Estimates, from a fitted model

# ML-estimated fundamental band gap [electron volts]; ML-estimated Debye temperature θ_D [K]; ML-estimated elastic modulus [gigapascals]
P$_{2}$Pr$_{3}$S$_{8}$ is 2.87, 270, 63
Ba$_{0.15}$LiSb$_{3}$Pb$_{0.85}$O$_{6}$ is 2.82, 230, 46
Zn$_{0.01}$Cd$_{0.99}$O is 2.44, 340, 130
Ag2O0.2S0.8 is 1.12, 150, 36
CdEr$_{3}$S$_{7}$Tl$_{3}$ is 2.13, 200, 65
Cd$_{0.07}$Hg$_{0.93}$Te is 0.16, 140, 37
BrP$_{3}$Se$_{2}$ is 2.15, 180, 22
Se$_{4}$SiSn$_{2}$ is 1.57, 180, 33
Na0.98K0.02LuP2S6 is 2.90, 230, 41
As$_{3}$HO$_{12}$Zr$_{2}$ is 5.04, 410, 100
Sr3Si2O5F4 is 7.39, 420, 100
Cs$_{0.96}$Rb$_{0.04}$Cl is 8.08, 170, 23
CsTl$_{0.7728}$Rb$_{0.0672}$Cl$_{3}$ is 2.67, 130, 18
CsCd4Sb3 is 0.43, 130, 22
Cs1.7Rb0.3SnI2Br4 is 1.84, 110, 14
Cu$_{2}$FH$_{3}$ is 3.06, 340, 54
K$_{2}$PdBr$_{3.54}$Cl$_{0.46}$ is 1.73, 150, 18
CdMnO$_{4}$Si is 3.65, 450, 130
FLaO$_{2}$Sr is 5.65, 370, 120
BaK2SnSe4 is 2.55, 170, 29
Tm$_{0.8}$Er$_{0.2}$PO$_{4}$ is 8.20, 500, 170
Ag$_{3}$Te$_{3}$Tm is 0.56, 160, 43
As$_{3}$Ge$_{4}$ [R$\bar{3}$m] is 0.88, 310, 100
Bi$_{2.95}$V$_{0.05}$ClO$_{4}$ is 2.68, 200, 56
Mg$_{0.6}$Zn$_{0.4}$O is 5.32, 690, 250
Rb<sub>3</sub>LiCl<sub>4</sub> is 8.02, 190, 22
AsK$_{3}$Na$_{2}$S$_{11}$ is 2.43, 230, 23
ErBiMo$_{2}$O$_{8.8}$S$_{0.2}$ is 2.66, 310, 90
CsHoO$_{2}$ is 4.71, 300, 120
Ca$_{2}$Ni$_{0.6}$Cu$_{0.4}$TeO$_{6}$ is 2.81, 460, 160
CaFeGeS$_{4}$ is 1.75, 310, 60
Rb2SiSe3 is 2.71, 150, 18